# A fitted model's guesses

ML-r2SCAN+U run on triclinic CrNiGe3BiO10 (P1, No. 1), interchange of one Cr atom and one Ge atom, charge: 0 finished: energy cost of swapping two nearby atoms = 1.19 eV
ML-r2SCAN with HSE06 band edges run on MgRh/6H-SiC (0001) metal-semiconductor junction (remark: this method failed a lab check) finished: Schottky barrier to the conduction band = 1.20 eV
ML-r2SCAN, quasi-harmonic to first order run on orthorhombic iron gold silicide (Fe5AuSi2) (Pmmn, No. 59) finished: average linear CTE at 300 K (r2SCAN) = 12.6 ppm/°C
ML-r2SCAN with HSE06 band edges run on WC on SiGe(110) (remark: this method failed a lab check) finished: Schottky barrier to the conduction band = 0.60 eV
ML-HSE06, on the structure from r2SCAN run on triclinic CaV2Te2O10 (P-1, No. 2) finished: clamped-ion dielectric permittivity ε(∞) = 4.59
ML-r²SCAN run on monoclinic KZnSi3SbAs3(10-2) surface (P21, No. 4) finished: ionisation energy = 4.09 eV
ML-r²SCAN run on triclinic Y4Si3H4S4F10(01-1) surface (P-1, No. 2) finished: surface energy = 0.38 J m-2
ML-r²SCAN run on Y4Ag3F (P4/mmm), (100) surface finished: surface energy = 1.11 J m-2
ML-r2SCAN+rVV10 run on cubic magnesium mercury selenide (Mg3HgSe4) (P-43m, No. 215), (100)-oriented surface, from the bulk band edges finished: ionisation energy = 6.52 eV
ML-HSE06 + SOC run on In0.8125Ga0.1875As/MgS0.25Se0.4375Te0.3125 interface (substrate: GaAs0.125Sb0.875(110)) (remark: this method failed a lab check) finished: valence-band offset (first layer minus the second layer) = 1.18 eV
ML-r²SCAN run on tetragonal LaPd2Al2 intermetallic (P4/nmm, No. 129), (110)-oriented surface finished: surface energy = 1.30 J m-2
ML-HSE06 run on monoclinic cesium rubidium rhenium sulfide (CsRbReS4) (P21/m, No. 11) finished: estimated band gap Eg = 0.48 eV
ML-r2SCAN+rVV10 run on orthorhombic Ti2MoAl3 intermetallic (Cmmm, No. 65) finished: G = 77 GPa
ML-r²SCAN run on amorphous La51Si41Sc8 oxide (remark: a learned potential made the glass) finished: formation energy = -3.44 eV/atom
an ML model of a dielectric-dependent hybrid + SOC run on Ca0.5Pb0.5HfO3/PbHf0.5Ge0.5O3 interface (substrate: NaTaO3(001)) (remark: this method failed a lab check) finished: valence-band offset (first layer minus the second layer) = 0.46 eV
ML-r2SCAN+rVV10 run on S0.31Ge0.26Te0.23As0.2 glass (remark: a learned potential made the glass) finished: mass per unit volume = 4.21 g/cm3
ML-r²SCAN run on triclinic aluminum hafnium oxide (Al2HfO5) (P-1, No. 2), temperature: 300 finished: isotope-pure κph at T = 300 K, averaged over directions (BTE, r2SCAN) = 9.1 W m⁻¹ K⁻¹
ML-HSE06 run on NiO2 (P-3m1), Mn on Ni's site (remark: further charges may be stable) finished: (+1/0) level relative to the valence band maximum = 0.71 eV
ML-r²SCAN run on SrCaMoTe4 (Cmme) finished: formation energy per atom = -1.07 eV/atom
ML-r²SCAN run on Lu3Sc5FeSn6Pd3 (P-6m2), (21-31) surface finished: workfunction = 3.84 eV
ML-r2SCAN+rVV10 run on rhombohedral RbNdTeSe (R3m, No. 160), neutral missing Se atom (VSe), Se-rich chemical potentials finished: formation energy = 5.00 eV
ML-r²SCAN run on silicon boron oxynitride glass (Si0.56B0.44O0.729N0.701) (remark: a learned potential made the glass) finished: total dielectric constant (electronic + ionic) = 5.14
ML-r²SCAN run on orthorhombic Ti6Zn5In intermetallic (Cmmm, No. 65), (131)-oriented surface finished: surface energy = 1.75 J m-2
ML-r²SCAN run on cubic MoCo2Zn intermetallic (Fm-3m, No. 225), (211)-oriented surface finished: workfunction = 4.35 eV